# Learned estimates of DFT results for materials that may not exist (not first-principles results)

With ML-r2SCAN+rVV10, we obtain for a Vac_S⁰ center in CsNa₅Zn₃As₂S₃ in No. 1 (S-rich chemical potentials) an E_f of 4.50 eV.

Calculations on a Vac_Rb⁰ center in Rb₂MnCrS₄ in No. 70 (Rb-rich chemical potentials) with ML-r2SCAN meta-GGA yield an E_f of 3.23 eV.

With ML-r2SCAN meta-GGA, we obtain for a Vac_Ge⁰ center in Ge₃Bi₂ in No. 206 (Ge-rich chemical potentials) an E_f of 0.90 eV.

Calculations on a Vac_Mn⁰ center in Mn₃TaSe₃S in No. 160 (Mn-rich chemical potentials) with ML-r2SCAN meta-GGA yield an E_f of 0.93 eV.

With ML-r2SCAN meta-GGA, we obtain for a Vac_S⁰ center in Ac₃CoScS₇ in No. 173 (S-rich chemical potentials) an E_f of 2.74 eV.

With ML-r2SCAN meta-GGA, we obtain for a Vac_N⁰ center in YGe₃N₅ in No. 187 (N-rich chemical potentials) an E_f of 1.08 eV.

Calculations on a neutral Al vacancy in Al2SiO4F2 in Pnma (Al-rich) with ML-r2SCAN meta-GGA yield an E_f of 15.44 eV.

Calculations on a Vac_Ti⁰ center in Sc₄Ti₂In₅Sn₂Pd₃ in No. 1 (Ti-rich chemical potentials) with ML-r2SCAN meta-GGA yield an E_f of 1.34 eV.

Calculations on a Vac_S⁰ center in MgBe₇S₈ in No. 5 (S-rich chemical potentials) with ML-r2SCAN meta-GGA yield an E_f of 4.90 eV.

Calculations on a Vac_La⁰ center in La₂ScZn₃Si₄ in No. 115 (La-rich chemical potentials) with ML-r2SCAN meta-GGA yield an E_f of 3.88 eV.

With ML-r2SCAN meta-GGA, we obtain for a neutral S vacancy in NiTaWS6 in P42nm (S-rich) an E_f of 1.58 eV.

With ML-r2SCAN meta-GGA, we obtain for a neutral Bi vacancy in BiVO4 in P2/c (Bi-rich) an E_f of 6.29 eV.

Calculations on a neutral O vacancy in Ca5V2O10 in P21/c (O-rich) with ML-r2SCAN+U yield an E_f of 3.37 eV.

Calculations on a Vac_S⁰ center in In₃SbS₆ in No. 11 (S-rich chemical potentials) with ML-r2SCAN+rVV10 yield an E_f of 1.77 eV.

With ML-r2SCAN meta-GGA, we obtain for a Vac_O⁰ center in NaScMgWO₆ in No. 4 (O-rich chemical potentials) an E_f of 6.03 eV.

With ML-r2SCAN meta-GGA, we obtain for a Vac_O⁰ center in Ga₄Al₂O₉ in No. 165 (O-rich chemical potentials) an E_f of 5.55 eV.

With ML-r2SCAN meta-GGA, we obtain for a Vac_O⁰ center in tin(IV) pyrophosphate in No. 82 (O-rich chemical potentials) an E_f of 4.13 eV.

Calculations on a Vac_Cu⁰ center in Y₂Cu₂In in No. 65 (Cu-rich chemical potentials) with ML-r2SCAN+rVV10 yield an E_f of 0.85 eV.

With ML-r2SCAN meta-GGA, we obtain for a Vac_Co⁰ center in cobalt tantalate in No. 60 (Co-rich chemical potentials) an E_f of 4.35 eV.

Calculations on a Vac_Ni⁰ center in NiSc₂TiO₆ in No. 146 (Ni-rich chemical potentials) with ML-r2SCAN+U yield an E_f of 4.81 eV.

With ML-r2SCAN meta-GGA, we obtain for a neutral F vacancy in Ba2CuF6 in C2/m (F-rich) an E_f of 4.02 eV.

Calculations on a neutral O vacancy in Ag2HfTeO6 in R3 (O-rich) with ML-HSE06 hybrid DFT yield an E_f of 2.37 eV.

Calculations on a Vac_O⁰ center in CrPO₄·H₂O in No. 15 (O-rich chemical potentials) with ML-r2SCAN+U yield an E_f of 3.82 eV.

Calculations on a neutral Ca vacancy in Ca5Al2Fe3Sn in R3m (Ca-rich) with ML-r2SCAN meta-GGA yield an E_f of 1.25 eV.